Machine-learning estimates for possibly hypothetical materials (not first-principles results)

The (010) face of tantalum aluminum silicide (TaAlSi) [Cmcm] was studied in ML-r²SCAN, where its work function equals 3.9 eV.

Within ML-r²SCAN, the (101) face of samarium copper germanide (SmCu2Ge2) [I4/mmm] is found to have a work function of 3.0 eV.

Within ML-r²SCAN, the (10-1) face of Ca-Pd-Zn compound Ca2Pd2Zn [C2/c] is found to have a work function of 3.1 eV.

The (0001) face of Fe-Ni-Ga compound Fe9Ni2Ga [P-3m1] was studied in ML-r²SCAN, where its work function equals 4.5 eV.

Within ML-r²SCAN+rVV10, the (100) face of skutterudite rhodium triarsenide is found to have a work function of 5.1 eV.

The (010) face of calcium aluminum phosphide (Ca4AlP) [P2/c] was studied in ML-r²SCAN, where its work function equals 2.7 eV.

Within ML-r²SCAN, the (110) face of Na-Sn compound Na3Sn [Fm-3m] is found to have a work function of 3.0 eV.

Within ML-r²SCAN, the (010) surface of Rh2RuTe6 [Pnma] is found to have a work function of 4.9 eV.

The (10-11) face of Zr-Ga compound Zr2Ga [P63/mmc] was studied in ML-r²SCAN, where its work function equals 3.6 eV.

Within ML-r²SCAN, the (01-18) face of Y4Sb3Se [R-3m] is found to have a work function of 3.5 eV.

The (11-21) surface of Nd5Ge3C [P-31m] was studied in ML-r²SCAN, where its work function equals 3.1 eV.

Within ML-r²SCAN, the (001) surface of Cs4Ga3Cu3 [Immm] is found to have a work function of 1.6 eV.